Surrogate-model predictions

| Crystal | Case | Method | Hopping barrier for long-range diffusion [eV] |
|---|---|---|---|
| diamond | Co_i in the +3 charge state | estimated r2SCAN | 2.35 |